Surrogate-model predictions

surrogate r²SCAN+rVV10 run on hexagonal Y5Ge3 (0001) on hexagonal CaAgAs (10-10) (remark: this method failed a lab check: work of separation) finished: ideal work of separation = 2.24 J/m^2
surrogate r²SCAN+rVV10 run on trigonal Ti3O (10-10) on orthorhombic Al4CO4 (110) (remark: this method failed a lab check: work of separation) finished: ideal work of separation = 2.28 J/m^2
surrogate r²SCAN+rVV10 run on cubic Rh2P (100) on W (110) [Im-3m] finished: ideal work of separation = 5.99 J/m^2
surrogate r²SCAN+rVV10 run on cubic ScF3 (110) on rhombohedral Sr2NBr (10-14) finished: ideal work of separation = 0.57 J/m^2
surrogate r²SCAN+rVV10 run on orthorhombic TaIrTe4 (001) on orthorhombic CaAg (001) finished: ideal work of separation = 1.04 J/m^2
surrogate r²SCAN+rVV10 run on I41/amd Mo2N(001) on Pm-3m PbTiO3(110) (remark: this method failed a lab check: work of separation) finished: ideal work of separation = 1.99 J/m^2
surrogate r²SCAN+rVV10 run on tetragonal Pd4Se (110) on rhombohedral LaCuO3 (11-20) finished: ideal work of separation = 2.29 J/m^2
surrogate r²SCAN+rVV10 run on cubic Li (100) on cubic LaPt2 (100) finished: ideal work of separation = 2.12 J/m^2
surrogate r²SCAN+rVV10 run on cubic ErAs (100) on orthorhombic Sr2SnS4 (100) (remark: this method failed a lab check: work of separation) finished: ideal work of separation = 0.53 J/m^2
surrogate r²SCAN+rVV10 run on orthorhombic SrSn (001) on hexagonal NbN (10-10) finished: ideal work of separation = 1.23 J/m^2
surrogate r²SCAN+rVV10 run on orthorhombic AlGaN2 (010) [wurtzite (10-10)] on rhombohedral MgCN2 (01-12) finished: ideal work of separation = 1.46 J/m^2
surrogate r²SCAN+rVV10 run on cubic Pd16S7 (110) on cubic YZn (100) finished: ideal work of separation = 4.25 J/m^2
surrogate r²SCAN+rVV10 run on rhombohedral Pt2Te3 (0001) on rhombohedral GeTe (11-20) (remark: this method failed a lab check: work of separation) finished: ideal work of separation = 0.38 J/m^2
surrogate r²SCAN+rVV10 run on film of CuPd (110) on YAlO3 (010) (remark: this method failed a lab check: a work of adhesion's change between two substrates) finished: ideal work of separation = 1.9 J/m^2
surrogate r²SCAN+rVV10 run on Fm-3m InTe(100) on C2/m As2Te3(201) (remark: this method failed a lab check: work of separation) finished: ideal work of separation = 0.3 J/m^2
surrogate r²SCAN+rVV10 run on film of Mo (110) on ReB2 (11−20) (remark: this method has passed no lab check, and failed one on pairs that react) finished: ideal work of separation = 5.59 J/m^2
surrogate r²SCAN+rVV10 run on orthorhombic InS (010) on monoclinic Ga4GeO8 (20-1) finished: ideal work of separation = 0.88 J/m^2
surrogate r²SCAN+rVV10 run on cubic NbC (100) on cubic ZnSe (110) (remark: this method failed a lab check: work of separation) finished: ideal work of separation = 0.54 J/m^2
surrogate r²SCAN+rVV10 run on tetragonal TiSb2 (112) on cubic LaCd (100) finished: ideal work of separation = 2.42 J/m^2
surrogate r²SCAN+rVV10 run on hexagonal Dy (10-11) on tetragonal BaHI (001) (remark: this method failed a lab check: work of separation) finished: ideal work of separation = 0.53 J/m^2
surrogate r²SCAN+rVV10 run on film of Al (001) on rutile-structured GeO2 (110) (remark: this method failed a lab check: a work of adhesion's change between two substrates) finished: ideal work of separation = 1.44 J/m^2
surrogate r²SCAN+rVV10 run on rhombohedral AlF3 (01-12) on orthorhombic Ag2GeO3 (010) finished: ideal work of separation = 1.02 J/m^2
surrogate r²SCAN+rVV10 run on film of Y (0001) on MoB2 (01−12) (remark: this method has passed no lab check, and failed one on pairs that react) finished: ideal work of separation = 3.59 J/m^2
surrogate r²SCAN+rVV10 run on tetragonal Hf3Ge2 (100) on rhombohedral BaTiF6 (01-12) (remark: this method failed a lab check: work of separation) finished: ideal work of separation = 1.37 J/m^2
surrogate r²SCAN+rVV10 run on film of Au (111) on B-terminated MoB2 (0001) (remark: this method has passed no lab check, and failed one on pairs that react) finished: ideal work of separation = 2.44 J/m^2
surrogate r²SCAN+rVV10 run on orthorhombic BaZnOS (110) on orthorhombic KAuO2 (001) finished: ideal work of separation = 0.49 J/m^2
surrogate r²SCAN+rVV10 run on cubic InTe (111) on cubic ZnS (100) (remark: this method failed a lab check: work of separation) finished: ideal work of separation = 0.66 J/m^2
surrogate r²SCAN+rVV10 run on tetragonal Ta2B (001) on tetragonal SrNb4O6 (001) finished: ideal work of separation = 3.21 J/m^2
surrogate r²SCAN+rVV10 run on Im-3m Cs(111) on Im-3m Li(110) finished: ideal work of separation = 0.31 J/m^2
surrogate r²SCAN+rVV10 run on tetragonal Zr5Te4 (100) on tetragonal RuO2 (100) finished: ideal work of separation = 3.15 J/m^2
surrogate r²SCAN+rVV10 run on hexagonal LaCu2 (10-11) on orthorhombic TaNi3 (010) finished: ideal work of separation = 3.47 J/m^2
surrogate r²SCAN+rVV10 run on P63/mmc AlTi4N3(0001) on Imm2 Cu2GeTe3(101) finished: ideal work of separation = 3.06 J/m^2